Machine-learning estimates, not calculations

compound  method  remark  result
R-3m HgIn(10-14) on Fd-3m LaMg2(111)  estimated r2SCAN+rVV10  -  work per unit area to separate the interface into two free surfaces 2.27 J/m^2
Al(111) on Sn-ended Zr2SnC(0001) (211 MAX structure)  estimated r2SCAN+rVV10  this method has passed no lab check, and failed one on pairs that react  reversible work per unit area to separate the interface into two free surfaces 1.84 J/m^2
pyrochlore Ca2Nb2O7 (110) deposited on cubic NaBr (110)  estimated r2SCAN+rVV10  -  work per unit area to separate the interface into two free surfaces 0.36 J/m^2
Pm-3n Mo3Si(111) on I4/mmm WSi2(110)  estimated r2SCAN+rVV10  -  work per unit area to separate the interface into two free surfaces 4.29 J/m^2
hexagonal Ta4AlC3 (0001) deposited on trigonal MgBr2 (0001)  estimated r2SCAN+rVV10  this method failed a lab check: work of separation  work per unit area to separate the interface into two free surfaces 0.17 J/m^2
hexagonal Zr5Ge3 (10-10) deposited on anti-ThCr2Si2-type Gd2BiO2 (001)  estimated r2SCAN+rVV10  -  work per unit area to separate the interface into two free surfaces 2.69 J/m^2
orthorhombic AuSn4 (010) deposited on cubic LaSe (100)  estimated r2SCAN+rVV10  -  work per unit area to separate the interface into two free surfaces 1.42 J/m^2
β-W (111) deposited on cubic AgBr (111)  estimated r2SCAN+rVV10  this method failed a lab check: work of separation  work per unit area to separate the interface into two free surfaces 2.1 J/m^2
Pnma LaScO3(100) on P-4m2 AlInP2(112) [zincblende (110)]  estimated r2SCAN+rVV10  -  work per unit area to separate the interface into two free surfaces 1.66 J/m^2
rock-salt GdSb (100) deposited on fcc Cu (100)  estimated r2SCAN+rVV10  -  work per unit area to separate the interface into two free surfaces 1.87 J/m^2
cubic ZrB12 (111) deposited on tetragonal BaO2 (001)  estimated r2SCAN+rVV10  this method failed a lab check: work of separation  work per unit area to separate the interface into two free surfaces 0.76 J/m^2
hexagonal Co (10-10) deposited on hexagonal Mg (10-11)  estimated r2SCAN+rVV10  -  work per unit area to separate the interface into two free surfaces 2.73 J/m^2
Ni (001) on a Sc-terminated ScB2 (0001) substrate  estimated r2SCAN+rVV10  this method has passed no lab check, and failed one on pairs that react  reversible work per unit area to separate the interface into two free surfaces 4.49 J/m^2
cubic ThN (100) deposited on defect chalcopyrite ZnAl2Se4 (001)  estimated r2SCAN+rVV10  this method failed a lab check: work of separation  work per unit area to separate the interface into two free surfaces 1.77 J/m^2
Fm-3m LaMg3(100) on Pm-3m HoHg(100)  estimated r2SCAN+rVV10  -  work per unit area to separate the interface into two free surfaces 2.36 J/m^2
fcc Ag (111) deposited on cubic Mg2Sn (111)  estimated r2SCAN+rVV10  this method failed a lab check: work of separation  work per unit area to separate the interface into two free surfaces 1.27 J/m^2
C40 NbGe2 (10-10) deposited on monoclinic CuAl (001)  estimated r2SCAN+rVV10  -  work per unit area to separate the interface into two free surfaces 2.76 J/m^2
Fm-3m Ir(100) on Pnma PbBr2(001)  estimated r2SCAN+rVV10  this method failed a lab check: work of separation  work per unit area to separate the interface into two free surfaces 1.25 J/m^2
orthorhombic LaScO3 (100) deposited on PbFCl-type CaHBr (001)  estimated r2SCAN+rVV10  -  work per unit area to separate the interface into two free surfaces 0.3 J/m^2
Pd (001) on a TiO2-terminated BaTiO3 (001) substrate  estimated r2SCAN+rVV10  this method failed a lab check: a work of adhesion's change between two substrates  reversible work per unit area to separate the interface into two free surfaces 1.54 J/m^2
monoclinic Lu2WO6 (001) deposited on cubic LiBr (110)  estimated r2SCAN+rVV10  -  work per unit area to separate the interface into two free surfaces 1.14 J/m^2
orthorhombic La2TiO5 (100) deposited on orthorhombic Sb2S3 (100)  estimated r2SCAN+rVV10  -  work per unit area to separate the interface into two free surfaces 0.89 J/m^2
Im-3m Ta(110) on R-3m MgCN2(11-20)  estimated r2SCAN+rVV10  this method failed a lab check: work of separation  work per unit area to separate the interface into two free surfaces 1.5 J/m^2
tetragonal MnIr (110) deposited on monoclinic Cu2SiSe3 (010)  estimated r2SCAN+rVV10  this method failed a lab check: work of separation  work per unit area to separate the interface into two free surfaces 2.33 J/m^2